Surrogate-model predictions

P6/mmm TaB2(0001) on I4/m Ba2CaWO6(101) was studied in estimated r2SCAN+rVV10 (remark: this method failed a lab check: work of separation), where its work of separation equals 0.98 J/m².
a NbN(10-12) (P-6m2)/LaTe(100) (Fm-3m) stack was studied in estimated r2SCAN+rVV10, where its work of separation equals 2.42 J/m².
a CoSn2(110) (I4/mcm)/NbBO4(110) (I4_1/amd) stack was studied in estimated r2SCAN+rVV10 (remark: this method failed a lab check: work of separation), where its work of separation equals 0.96 J/m².
the YB-terminated aluminium diboride-type YB2(11−21)/Cu(111) interface was studied in estimated r2SCAN+rVV10 (remark: this method has passed no lab check, and failed one on pairs that react), where its work of separation equals 2.92 J/m².
Within estimated r2SCAN+rVV10, Re(0001) on YTaO4(010) (M′-fergusonite structure) (remark: this method failed a lab check: a work of adhesion's change between two substrates) is found to have a work of separation of 0.83 J/m².
Within estimated r2SCAN+rVV10, a BaSe3(001) (P-42_1m)/NbRuSb(110) (F-43m) stack is found to have a work of separation of 2.13 J/m².
P63/mmc AuSn(0001) on P63/mmc Be(10-11) was studied in estimated r2SCAN+rVV10, where its work of separation equals 2.63 J/m².
Pm-3m RbAu(100) on Fm-3m AgCl(100) was studied in estimated r2SCAN+rVV10, where its work of separation equals 0.72 J/m².
a HfRu(100) (Pm-3m)/MoSe2(0001) (P6_3/mmc) stack was studied in estimated r2SCAN+rVV10 (remark: this method failed a lab check: work of separation), where its work of separation equals 1.77 J/m².
Within estimated r2SCAN+rVV10, an Ag(100) (Fm-3m)/Pd7Se4(010) (P2_12_12) stack is found to have a work of separation of 1.96 J/m².
Within estimated r2SCAN+rVV10, P63/mmc Ti(0001) on I4/mmm Y2BiO2(103) is found to have a work of separation of 2.59 J/m².
Within estimated r2SCAN+rVV10, Fd-3m C(111) on R-3 ZnTiO3(0001) is found to have a work of separation of 0.72 J/m².
Fm-3m NaBr(100) on P42/mnm ZnF2(100) was studied in estimated r2SCAN+rVV10, where its work of separation equals 0.38 J/m².
Within estimated r2SCAN+rVV10, a Re(10-10) (P6_3/mmc)/GeSe(100) (Pnma) stack (remark: this method failed a lab check: work of separation) is found to have a work of separation of 2.53 J/m².
Within estimated r2SCAN+rVV10, Pm-3m Ti3AlC(100) on P-3m1 Li2CeP2(0001) (remark: this method failed a lab check: work of separation) is found to have a work of separation of 1.44 J/m².
Within estimated r2SCAN+rVV10, a TiAl(101) (P4/mmm)/Si2CN4(100) (Aea2) stack (remark: this method failed a lab check: work of separation) is found to have a work of separation of 2.01 J/m².
Within estimated r2SCAN+rVV10, P-6m2 NbN(10-10) on P63/mmc Ti2InN(10-10) is found to have a work of separation of 2.23 J/m².
the TaN(10−10) (tungsten carbide type)/Sc(0001) interface was studied in estimated r2SCAN+rVV10 (remark: this method has passed no lab check, and failed one on pairs that react), where its work of separation equals 3.92 J/m².
the N-terminated ε-Fe2N-type Ta2N(0001)/Ce(111) interface was studied in estimated r2SCAN+rVV10 (remark: this method has passed no lab check, and failed one on pairs that react), where its work of separation equals 3.49 J/m².
Within estimated r2SCAN+rVV10, a WB(001) (I4_1/amd)/Ba2PCl(10-14) (R-3m) stack (remark: this method failed a lab check: work of separation) is found to have a work of separation of 1.41 J/m².
Within estimated r2SCAN+rVV10, Fm-3m Cu(100) on Pm-3m HfRu(100) is found to have a work of separation of 3.64 J/m².
a Ni3C(01-12) (R-3c)/BaAu2O4(110) (I4_1/a) stack was studied in estimated r2SCAN+rVV10 (remark: this method failed a lab check: work of separation), where its work of separation equals 3.03 J/m².
Within estimated r2SCAN+rVV10, P63/mmc Ti(10-11) on P6/mmm YSi2(10-11) is found to have a work of separation of 3.38 J/m².
an In(001) (I4/mmm)/AuI(001) (P4_2/ncm) stack was studied in estimated r2SCAN+rVV10 (remark: this method failed a lab check: work of separation), where its work of separation equals 0.28 J/m².